Estimates from a network trained on simulations for real and hypothetical materials (not first-principles results)

Crystal  Space group  Method  Result
ordered Mg1.5Zn13.5Sc2Cu6Ni  No. 20  ML-r²SCAN  highest plasma frequency 5.0 eV
Tl2TcCl6  No. 225  ML-r²SCAN+rVV10  isochoric specific heat at 298 K 0.29 J/(g K)
K3Na3CoHgH11  No. 140  ML-r²SCAN shifted to the HSE06 gap  refractive index at long wavelengths 1.7
Au2Bi3Zn  Fddd  ML-r²SCAN  absorption of a small sphere in water (400 to 700 nm) 12 μm²/μm³